cesium magnesium fluoride (Pnma, #62) was studied in ML-HSE06, where its refractive index equals 1.48. InGeP3O11 (R-3c, #167) was studied in ML-HSE06, where its refractive index equals 1.63. ZrCrO5 (C2/c, #15) was studied in ML-HSE06, where its refractive index equals 2.0. Within ML-HSE06, La4Ga2B2Se9O3 (P21) is found to have a refractive index of 2.4.